# Predictions of a model fitted to DFT for possibly hypothetical materials

At the ML-r2SCAN+rVV10 level, amorphous Zr50La34Nb16 oxide (remark: a learned potential made the glass) shows a dens. of 5.67 g/cm^3.
According to ML-r2SCAN with HSE06 band edges, Fe(Na) in Na2PtH6 (Fm-3m) (remark: further charges may be stable) has a trap level E_t − E_v (0/1+) of 3.00 eV.
According to ML-r2SCAN with HSE06 band edges, Rb(Ba) in barium fluoride (Fm-3m) (Δμ at the growth limit of lowest defect ΔH_f) (remark: further charges may be stable) has an E_form (E_F at midgap) of -1.43 eV.
According to ML-r2SCAN meta-GGA, the (010) facet of NaCd3AuO5 (Cm) has an ionization energy of 4.99 eV.